Machine-learning estimates, not calculations

crystal & space group & system & theory & migration barrier [eV] \\
\hline
niobium & - & migration of the Au$_{\mathrm{Nb}}$–V$_{\mathrm{Nb}}$ pair & estimated DFT-r2SCAN & 1.31 \\
polar orthorhombic hafnium oxide & Pca2$_1$ & migration of the P$_{\mathrm{O}}$–V$_{\mathrm{O}}$ pair, singly positive & ML-predicted DFT-r2SCAN & 1.65 \\